Rough figures, taken from calculations and perturbed at random.

Density functional theory with approximate PBE0 puts the transition level ε(+/-) measured from the VBM for Ge on Si's site next to interstitial Cu in α-quartz SiO2 (P3221) (remark: the host may rearrange around Ge_Si–Cu_i(-1)) at about 5.3 eV.
For substitutional chlorine on the carbon site neighboring the hydrogen interstitial (Cl_C–H_i) in 4H-silicon carbide (P6_3mc) (remark: Cl_C–H_i(+4) may not be converged), the metastable transition level ε(4+/3+) measured down from the CBM at the approximate HSE06 level of theory is about 1.3 eV.
Going by approximate dielectric-dependent hybrid + SOC, the valence band discontinuity ΔEv (positive if higher in KNbO3) for the KNbO3–K0.5Ag0.5TaO3 heterointerface (substrate: K0.5Ag0.5TaO3(001)) should be -0.14 eV.
The approximate HSE06 number for the binding energy for Fermi level at the host's own trapped hole's level (positive means attraction) of Ba on Hf's site next to interstitial Cu in monoclinic HfO2 (P21/c) (remark: Ba_Hf–Cu_i(+3) may not be converged; the host may rearrange around Ba_Hf–Cu_i(+3); the host may rearrange around Ba_Hf(+1); a lower state of Ba_Hf(+1) may be missing) is about -0.73 eV.
Our approximate r2SCAN estimate of the Em along [0 0 1] for migration of the cobalt interstitial in zircon-type ZrSiO4 (triply positive) (remark: At the highest saddle the closed shell isn't the lowest electronic state; If the spin changes on the way, to 4 unpaired electrons, the barrier in r2SCAN could be as low as 1.07 eV; If the spin changes on the way, to 4 unpaired electrons, the barrier in HSE06 could be as low as 0.86 eV; If the spin changes on the way, to 2 unpaired electrons, the barrier in r2SCAN in the smaller cell could be as low as 1.23 eV) is about 1.94 eV.
The table lists the approximate r2SCAN diffusion activation energy Q for vacancy-assisted diffusion of substitutional silver on molybdenum sites in bcc molybdenum as about 3.59 eV.
Within the approximate HSE06 approximation, the E(solute at interface) − E(solute in bulk GaSb) for InAs on (001) GaSb with Zn substitution for Ga at the interface (1.33×10¹⁴ cm⁻²) takes the value 0.0 eV.
Checked the approximate r2SCAN transition level ε(-/2-) measured from the VBM for substitutional titanium on the zirconium site neighboring substitutional yttrium on the zirconium site (Ti_Zr–Y_Zr) in monoclinic zirconia (P2_1/c) and got about 4.09 eV.
Q: What is the approximate r2SCAN impurity energy at the interface relative to the Si interior for S in place of Ge or Si at the interface of Si0.75Ge0.25 on Si(001) (0.84×10¹⁴ per cm²) (remark: the alloy is an ordered stand-in)? A: -0.1 eV.
At the approximate r2SCAN level, the E(solute at interface) − E(solute in bulk In0.25Ga0.75N) for Mn substituting for Ga or In at the In0.25Ga0.75N/GaN(0001) interface (2.85×10¹⁴ cm⁻²) (remark: a nearly equal site gives another shift) is about 0.04 eV.
With approximate r²SCAN+rVV10 with HSE06 band edges, the conduction band discontinuity ΔEc (positive if higher in GaSe) for the 2D heterostructure GaSe/BiI3 is about 0.98 eV.
System: the In0.375Al0.4375Ga0.1875As–InP heterointerface (substrate: InP(001)); functional: approximate HSE06 + SOC; conduction band discontinuity ΔEc (positive if higher in InP): about 0.1 eV.
Within approximate HSE06, the binding energy for neutral defects (positive means attraction) for Ca on Zr's site next to a vacancy of O in monoclinic ZrO2 (P21/c) (remark: the host may rearrange around Ca_Zr(0)) comes to about 6.99 eV.
What does approximate r2SCAN give for the partition energy in Si0.5Ge0.5 relative to Si of N in place of Ge or Si at the interface of Si0.5Ge0.5 on Si(111) (1.95×10¹⁴ per cm²) (remark: another sort of site lies lower; the alloy is an ordered stand-in)? 0.18 eV.
For an atom of boron inserted among 1 Co and 3 Si neighbours in a void of the amorphous Co0.50Si0.50 contact film on Si (sample no. 1, site no. 1), the ΦBn shift expected from approximate r²SCAN (Ansatz, on VASP's structure) is about 0.01 eV.
